crystal & space group & method & refractive index \\
\hline
NpReO$_6$ & Imm2, No. 44 & ML-r²SCAN+U, of the electrons alone, at long wavelengths & 2.02 \\
FeV(As$_2$O$_7$)$_2$ & P1, No. 1 & ML-HSE06 & 1.93 \\